formula	method	remark	conduction band discontinuity (barrier for electrons) [eV]
amorphous Ti0.9Ta0.1O2.05 on 3C-SiC	ML-r2SCAN with hybrid band edges	a learned potential made the glass; this method failed a lab check	0.76
In₀.₇V₀.₃O₁.₈/GaN heterojunction	ML-r2SCAN with hybrid band edges	a learned potential made the glass; this method failed a lab check	-0.34
amorphous Mg0.6Hf0.4O1.4 on 4H-SiC	ML-r2SCAN with hybrid band edges, after melting in r2SCAN	this method failed a lab check	0.53
La₀.₆Al₀.₄O₁.₅/single-layer MoS₂ heterojunction	ML-r2SCAN with hybrid band edges	a learned potential made the glass; this method failed a lab check	3.54
amorphous Al0.9Sr0.1O1.05N0.26 on GaN	ML-r2SCAN with hybrid band edges	a learned potential made the glass; this method failed a lab check	2.13
P₀.₆Ho₀.₄O₂.₁/GaN heterojunction	ML-r2SCAN with hybrid band edges	a learned potential made the glass; this method failed a lab check; 4f levels left out	3.85
Sc₀.₈Hf₀.₂O₁.₆/single-layer MoSe₂ heterojunction	ML-r2SCAN with hybrid band edges	a learned potential made the glass; this method failed a lab check	2.30
ScTaO₄/InAs heterojunction	ML-r2SCAN with hybrid band edges	a learned potential made the glass; this method failed a lab check	3.01
amorphous Ba2Ta2O7 on GaN	ML-r2SCAN with hybrid band edges	a learned potential made the glass; this method failed a lab check	1.89
Zr₀.₈Ta₀.₂O₂.₁/4H-SiC heterojunction	ML-r2SCAN with hybrid band edges	a learned potential made the glass; this method failed a lab check	0.30
GaTaO₄/GaAs heterojunction	ML-r2SCAN with hybrid band edges	a learned potential made the glass; this method failed a lab check	1.31
Mg₀.₇Pr₀.₃O₁.₁₅/single-layer MoSe₂ heterojunction	ML-r2SCAN with hybrid band edges	a learned potential made the glass; this method failed a lab check; 4f levels left out	2.96